| crystal | space group | method | elastic shear modulus [GPa] |
|---|---|---|---|
| orthorhombic Ho4NiRh3 | Pmmm | ML-DFT (r2SCAN) | 39 |